These calculated values have been blurred a little, so none is exact.

Property: VBM of the film relative to the substrate; system: Cmc21 Si2N2O(110) on R-3c GaF3(01-12); approximate r2SCAN+rVV10 with HSE06 band edges value: 2.99 eV.
In this work, the VBM of the film relative to the substrate for trigonal Te(10-10) grown on cubic CsAu(100) at the approximate r2SCAN+rVV10 with HSE06 band edges level is 1.30 eV.
Next is orthorhombic Ag2SO4(011) grown on spinel ZnCr2O4(110), where approximate r2SCAN+rVV10 with HSE06 band edges puts the VBM of the film relative to the substrate at -1.13 eV.
Q: What is the approximate r2SCAN+rVV10 with HSE06 band edges VBM of the film relative to the substrate for cubic CaS(100) grown on cubic C(100)? A: about -0.63 eV.
System: monoclinic Ca3V2O8(100) grown on orthorhombic Gd3GaO6(110) (remark: 4f levels left out); functional: approximate r2SCAN+rVV10 with HSE06 band edges; VBM of the film relative to the substrate: -0.5 eV.
The VBM of the film relative to the substrate obtained with approximate r2SCAN+rVV10 with HSE06 band edges for I-42d SiO2(101) on R-3c NaNO3(0001) is -1.13 eV.
In approximate r2SCAN+rVV10 with HSE06 band edges, the VBM of the film relative to the substrate associated with rhombohedral SrZrN2(10-14) grown on orthorhombic GdAlO3(100) (remark: 4f levels left out) is about 2.6 eV.
At the approximate r2SCAN+rVV10 with HSE06 band edges level, the VBM of the film relative to the substrate for Pn-3m Cu2O(110) on R-3m KPrS2(10-14) (remark: 4f levels left out) is 0.9 eV.
Approximate r2SCAN+rVV10 with HSE06 band edges predicts the VBM of the film relative to the substrate for Amm2 BaTiO3(010) on Pnma CaTiO3(001) to be about 0.5 eV.
For the VBM of the film relative to the substrate of rhombohedral ZnGeO3(0001) grown on rhombohedral CaCO3(0001), approximate r2SCAN+rVV10 with HSE06 band edges yields 0.2 eV.
With approximate r2SCAN+rVV10 with HSE06 band edges, the VBM of the film relative to the substrate for hexagonal InGaO3(0001) grown on TiO2(110) [P4_2/mnm] is about -0.2 eV.
The entry for cubic C(110) grown on tetragonal CdZnTe2(100) [zincblende (110)] records the approximate r2SCAN+rVV10 with HSE06 band edges VBM of the film relative to the substrate as about -0.56 eV.
Evaluating the VBM of the film relative to the substrate for trigonal BaMg2P2(0001) grown on trigonal HfS2(0001) with approximate r2SCAN+rVV10 with HSE06 band edges gives 1.6 eV.
In approximate r2SCAN+rVV10 with HSE06 band edges, the VBM of the film relative to the substrate associated with P63/mmc MoS2(0001) on R-3m Sr2NI(0001) is about 0.3 eV.
For tetragonal AlInP2(100) [zincblende (110)] grown on rhombohedral Sb2Te2Se(0001), the VBM of the film relative to the substrate at the approximate r2SCAN+rVV10 with HSE06 band edges level of theory is about -1.1 eV.
Entry for orthorhombic YCuS2(001) grown on trigonal Te(10-10): approximate r2SCAN+rVV10 with HSE06 band edges VBM of the film relative to the substrate = about -1.6 eV.
What does approximate r2SCAN+rVV10 with HSE06 band edges give for the VBM of the film relative to the substrate of defect chalcopyrite ZnAl2Se4(001) grown on tetragonal AgLaOS(001)? -0.6 eV.
The table lists the approximate r2SCAN+rVV10 with HSE06 band edges VBM of the film relative to the substrate for SiC(110) [F-43m] grown on β-PbF2(110) as 3.2 eV.
